crystal & symmetry & functional & luminous transmittance of a 10 nm thick film [%] \\
\hline
Zn$_3$Cu$_2$SiHg$_{12}$Ru & I$\bar{4}$m2, No. 119 & ML-r2SCAN & 17 \\